Machine-learning estimates, not calculations

Q: What does estimated HSE give for the Li$_{i}$–Mo$_{Hf}$ complex in monoclinic HfO$_{2}$ in P2$_{1}$/c?
A: The complex binding energy (> 0 is attractive) for Mo$_{Hf}^{×}$ + Li$_{i}^{•}$ ⇌ (Mo$_{Hf}$-Li$_{i}$)$^{•}$ is 0.13 eV.